Estimates from a network trained on simulations for real and hypothetical materials (not first-principles results):

We ran ML-r²SCAN+rVV10 on a-As₀.₁₁Te₀.₄₉Se₀.₄ (remark: a learned potential made the glass) and found that its formation energy is 0.1 eV/atom.